All results below come from a machine-learned surrogate that estimates what the named method would give; none is a calculation or measurement. Some random noise has been added.

The total association energy (energy released when the vacancy and all dopants come together, all species neutral) obtained with ML-estimated HSE06 hybrid DFT for the dopant-decorated vacancy PSi3V in diamond-cubic Ge (Fd-3m) is 1.1 eV.
The entry for the Li_i defect trapped by a complex of one vacancy and four Se on adjoining lattice sites in diamond-cubic Ge (Fd$\bar{3}$m) (remark: all defects neutral) records the ML-estimated HSE06 hybrid DFT interstitial-to-cluster binding energy as 1.42 eV.
In ML-estimated HSE06 hybrid DFT, the association energy (neutral pair from neutral constituents, > 0 is attractive) associated with interstitial Mn next to interstitial Na in zinc-blende SiGe (F-43m, an ordered alloy) is 1.0 eV.
Note that the ML-estimated HSE06 hybrid DFT binding energy for neutral defects (> 0 is attractive) for the barium–calcium complex (BaGe–CaSi) in zinc-blende Si0.5Ge0.5 (modeled as an ordered alloy) is 2.32 eV.
The ML-estimated HSE06 hybrid DFT prediction for the total binding energy of the vacancy-centred In2Bi2V cluster in diamond-cubic Ge (remark: all defects neutral) is 4.78 eV.
The binding energy E_b (positive = bound) for neutral defects that ML-estimated HSE06 hybrid DFT assigns to the complex formed by a silicon monovacancy and zinc at the germanium position in zinc-blende SiGe (ordered alloy phase) is about 1.9 eV.
For reference, the ML-estimated HSE06 hybrid DFT pairing energy for neutral defects (isolated defects minus complex) for a pair made of a substitutional Ni dopant and N at an interstitial site in Ge is 1.8 eV.
Note that the ML-estimated HSE06 hybrid DFT binding energy (positive means attraction) for neutral pair from neutral constituents for the complex formed by bismuth on the germanium site and a germanium monovacancy ($\mathrm{Bi_{Ge}}$–$\mathrm{V_{Ge}}$) in zinc blende Si$_{0.5}$Ge$_{0.5}$ (ordered alloy phase) is 2.0 eV.
The ML-estimated HSE06 hybrid DFT number for the total complex binding energy (summed formation energies of the neutral constituents minus that of the neutral cluster) of a complex of one vacancy and two Ga and two Te on adjoining lattice sites in diamond cubic Si (Fd3̄m, cubic) is 8.5 eV.
